ML-PBEsol predicts that Eu3LuIn15Ga5 [P6/mmm, hexagonal] has an electrical resistivity at 300 K of 42.8 μΩ·cm.
ML-r2SCAN predicts that the (113) facet of Ni2CuAl3 [P4/mmm, tetragonal] has a specific surface energy of 1.85 J m-2.
ML-r2SCAN gives potassium nitrate-III (remark: without LO-TO splitting) a highest Γ-point phonon frequency of 1362 cm⁻¹.
an ML model of a dielectric-dependent hybrid + SOC predicts that SrZrO3/LaSc0.75In0.25O3 on PbZr0.75Ti0.25O3(001) (remark: this method failed a lab check) has an E_v(SrZrO3) - E_v(LaSc0.75In0.25O3) of -0.51 eV.
ML-r²SCAN+rVV10 predicts that Ca(111) on rhombohedral perovskite-type LaAlO3(10−14) (remark: this method failed a lab check) has a reversible work per unit area to separate the interface into two free surfaces of 1.27 J m-2.
ML-r²SCAN and r²SCAN+rVV10 predicts that Mn2Ti3O8 [I-4m2, tetragonal] has a high-frequency dielectric constant of 5.30.
ML-DD-r²SCANH with spin-orbit coupling predicts that Pa3NbIn4Cu4Rh4 [P1, triclinic] has a predicted band-gap energy of 0.38 eV.
ML-r²SCAN+rVV10 predicts that amorphous As7Te74Se19 (at.%) (remark: a learned potential made the glass) has a Young's modulus of 18.0 GPa.